ML-r²SCAN predicts that Cu3Au-type Zr₃In has an intrinsic resistivity at 300 K of 37.1 micro-ohm cm.